Surrogate-model predictions

Crystal & Method & Work of separation W$_{sep}$ [J/m2] \\
\hline
TiAl$_3$(001) on top of IrO$_2$(110) & ML-estimated r2SCAN+rVV10 & 4.8 \\